Machine-learning estimates, not calculations

[estimated r2SCAN+rVV10] Pm-3m PdCu3(110) on P-421c Pd4Se(100): work per unit area to separate the interface into two free surfaces = 3.52 J m⁻²
[estimated r2SCAN+rVV10] Nd₂O₂Se(0001) on top of KLaTe₂(0001): work per unit area to separate the interface into two free surfaces = 0.21 J m⁻²
[estimated r2SCAN+rVV10] WC(101̄0) on top of TiAlN₂(110) [rock salt (100)]: work per unit area to separate the interface into two free surfaces = 3.28 J m⁻²
[estimated r2SCAN+rVV10] NbGa₃(112) on top of TlAgTe(100) (remark: this method failed a lab check: work of separation): work per unit area to separate the interface into two free surfaces = 0.92 J m⁻²
[estimated r2SCAN+rVV10] ErMg(111) on top of Bi(0001): work per unit area to separate the interface into two free surfaces = 2.14 J m⁻²
[estimated r2SCAN+rVV10] HoS(100) on top of HfMo₂(100): work per unit area to separate the interface into two free surfaces = 2.54 J m⁻²
[estimated r2SCAN+rVV10] HfSiO₄(100) on top of SrY₂O₄(100): work per unit area to separate the interface into two free surfaces = 1.23 J m⁻²
[estimated r2SCAN+rVV10] P42/n Zr3Si(100) on I-42m Cu2CdSnS4(001) (remark: this method failed a lab check: work of separation): work per unit area to separate the interface into two free surfaces = 3.03 J m⁻²
[estimated r2SCAN+rVV10] BaMg₂P₂(0001) on top of SiC(100) (F4̄3m): work per unit area to separate the interface into two free surfaces = 2.39 J m⁻²
[estimated r2SCAN+rVV10] Ti₅Se₄(110) on top of In(001): work per unit area to separate the interface into two free surfaces = 0.85 J m⁻²
[estimated r2SCAN+rVV10] Ru₇B₃(112̄0) on top of RuO₂(100): work per unit area to separate the interface into two free surfaces = 3.38 J m⁻²
[estimated r2SCAN+rVV10] Ga(111) on top of Y₂BiO₂(101): work per unit area to separate the interface into two free surfaces = 1.11 J m⁻²
[estimated r2SCAN+rVV10] P21/c Pd7Se2(001) on Cmce Bi2TeO6(010) (remark: this method failed a lab check: work of separation): work per unit area to separate the interface into two free surfaces = 1.17 J m⁻²
[estimated r2SCAN+rVV10] Be(0001)–MoB(110) interface (remark: this method has passed no lab check, and failed one on pairs that react): reversible work per unit area to separate the interface into two free surfaces = 3.33 J m⁻²
[estimated r2SCAN+rVV10] GaP(100) on top of BaTe(100): work per unit area to separate the interface into two free surfaces = 0.57 J m⁻²
[estimated r2SCAN+rVV10] TiW(110) [bcc (110)] on top of InGaP₂(112) [zincblende (110)] (remark: this method failed a lab check: work of separation): work per unit area to separate the interface into two free surfaces = 3.01 J m⁻²
[estimated r2SCAN+rVV10] Mo₂GaC(0001) on top of LuPd(110): work per unit area to separate the interface into two free surfaces = 3.59 J m⁻²
[estimated r2SCAN+rVV10] P2/c YTaO4(001) on Fm-3m ThO2(110): work per unit area to separate the interface into two free surfaces = 1.22 J m⁻²
[estimated r2SCAN+rVV10] Cr₃C₂(001) on top of LiI(100) (remark: this method failed a lab check: work of separation): work per unit area to separate the interface into two free surfaces = 0.66 J m⁻²
[estimated r2SCAN+rVV10] Cu₃Al(100) on top of TmAu(111): work per unit area to separate the interface into two free surfaces = 2.62 J m⁻²
[estimated r2SCAN+rVV10] I4/mcm Mo5Si3(110) on Ibam Ba2ZnBi2(010) (remark: this method failed a lab check: work of separation): work per unit area to separate the interface into two free surfaces = 1.33 J m⁻²
[estimated r2SCAN+rVV10] P63/mmc PtSn(10-10) on P21/c Pt5Se4(001): work per unit area to separate the interface into two free surfaces = 1.23 J m⁻²
[estimated r2SCAN+rVV10] SrTl(111) on top of TiS₂(0001) (remark: this method failed a lab check: work of separation): work per unit area to separate the interface into two free surfaces = 1.56 J m⁻²
[estimated r2SCAN+rVV10] Pm-3m Fe4N(100) on R-3 MgPdF6(11-20) (remark: this method failed a lab check: work of separation): work per unit area to separate the interface into two free surfaces = 4.02 J m⁻²